## LiNbO2 (0001) (P6_3/mmc)/BeO (10-10) (P6_3mc)
ML-r2SCAN+rVV10 with HSE06 band edges results
valence-band edge of LiNbO2 above that of BeO: 6.26 eV

## TlF3 (101) (Pnma)/La2Si2O7 (001) (P2_1/c)
ML-r2SCAN+rVV10 with HSE06 band edges results
valence-band edge of TlF3 above that of La2Si2O7: -2.19 eV

## RbLuO2 (0001) (R-3m)/RbDyS2 (10-14) (R-3m)
ML-r2SCAN+rVV10 with HSE06 band edges results
remark: 4f levels left out
valence-band edge of RbLuO2 above that of RbDyS2: 2.28 eV

## K3Sb (0001) (P6_3/mmc)/GaN (10-10) (P6_3mc)
ML-r2SCAN+rVV10 with HSE06 band edges results
valence-band edge of K3Sb above that of GaN: 1.71 eV

## Cu3VSe4 (100) (P-43m)/ZnRh2O4 (100) (Fd-3m)
ML-r2SCAN+rVV10 with HSE06 band edges results
valence-band edge of Cu3VSe4 above that of ZnRh2O4: 0.38 eV

## YCuO2 (11-22) (P6_3/mmc)/LaSb5O12 (10-14) (R-3m)
ML-r2SCAN+rVV10 with HSE06 band edges results
valence-band edge of YCuO2 above that of LaSb5O12: 2.08 eV

## AlAs (110) (F-43m)/PbTe (100) (Fm-3m)
ML-r2SCAN+rVV10 with HSE06 band edges results
valence-band edge of AlAs above that of PbTe: -0.32 eV

## Ca2SiO4 (100) (Pnma)/CuInSe2 (110) (I-42d)
ML-r2SCAN+rVV10 with HSE06 band edges results
valence-band edge of Ca2SiO4 above that of CuInSe2: -2.26 eV

## KZnF3 (100) (Pm-3m)/PbTiO3 (100) (P4mm), lattice match 2
ML-r2SCAN+rVV10 with HSE06 band edges results
valence-band edge of KZnF3 above that of PbTiO3: -2.60 eV

## R-3m RbHoO2(10-14) on R-3c Al2O3(0001)
ML-r2SCAN+rVV10 with HSE06 band edges results
remark: 4f levels left out
valence-band edge of RbHoO2 above that of Al2O3: 0.96 eV

## CdSe (10-10) (P6_3mc)/BN (0001) (P6_3/mmc)
ML-r2SCAN+rVV10 with HSE06 band edges results
valence-band edge of CdSe above that of BN: 0.70 eV

## Fm-3m MgO(100) on P63mc InN(0001)A
ML-r2SCAN+rVV10 with HSE06 band edges results
valence-band edge of MgO above that of InN: -1.74 eV

## I4/mcm TlSe(110) on Fm-3m LiF(100)
ML-r2SCAN+rVV10 with HSE06 band edges results
valence-band edge of TlSe above that of LiF: 5.15 eV

## P63/mmc MoS2(0001) on P21/c Sr2B2O5(101)
ML-r2SCAN+rVV10 with HSE06 band edges results
valence-band edge of MoS2 above that of Sr2B2O5: 0.63 eV

## K2Se3 (110) (Cmc2_1)/BaS (100) (Fm-3m), lattice match 2
ML-r2SCAN+rVV10 with HSE06 band edges results
valence-band edge of K2Se3 above that of BaS: 0.36 eV

## ZnCN2 (110) (I-42d)/BaO2 (110) (I4/mmm)
ML-r2SCAN+rVV10 with HSE06 band edges results
valence-band edge of ZnCN2 above that of BaO2: -1.10 eV

## C2/c SrGa4O7(100) on P3121 GeO2(10-10)
ML-r2SCAN+rVV10 with HSE06 band edges results
valence-band edge of SrGa4O7 above that of GeO2: 1.33 eV

## BaO (100) (Fm-3m)/ZnRh2O4 (110) (Fd-3m)
ML-r2SCAN+rVV10 with HSE06 band edges results
valence-band edge of BaO above that of ZnRh2O4: 0.34 eV

## Pnma LaFeO3(100) on Fm-3m PbSe(110), fit 3
ML-r2SCAN+rVV10 with HSE06 band edges results
valence-band edge of LaFeO3 above that of PbSe: -2.14 eV

## LiCoO2 (10-14) (R-3m)/Sc2S3 (001) (Fddd)
ML-r2SCAN+rVV10 with HSE06 band edges results
valence-band edge of LiCoO2 above that of Sc2S3: -0.97 eV

## NdScO3 (100) (Pnma)/Bi2Al4O9 (100) (Pbam)
ML-r2SCAN+rVV10 with HSE06 band edges results
remark: 4f levels left out
valence-band edge of NdScO3 above that of Bi2Al4O9: -0.45 eV

## ZnFe2O4 (100) (Fd-3m)/GaAs (100) (F-43m)
ML-r2SCAN+rVV10 with HSE06 band edges results
valence-band edge of ZnFe2O4 above that of GaAs: -1.62 eV

## YCuS2 (001) (Pnma)/KF (100) (Fm-3m), lattice match 2
ML-r2SCAN+rVV10 with HSE06 band edges results
valence-band edge of YCuS2 above that of KF: 3.19 eV

## LaCrO3 (100) (Pnma)/PtGeSe (010) (Pca2_1)
ML-r2SCAN+rVV10 with HSE06 band edges results
valence-band edge of LaCrO3 above that of PtGeSe: -1.33 eV